Estimates for ideal, clean interfaces

| formula | functional | remark | work of separation [J/m²] |
|---|---|---|---|
| hexagonal Ti(10-10)/monoclinic Ba2TiO4(001) interface | ML-predicted r2SCAN+rVV10 | this method failed a lab check: work of separation | 1.53 |
| cubic Ni3Si(111)/trigonal ZrSe2(0001) interface | ML-predicted r2SCAN+rVV10 | this method failed a lab check: work of separation | 1.05 |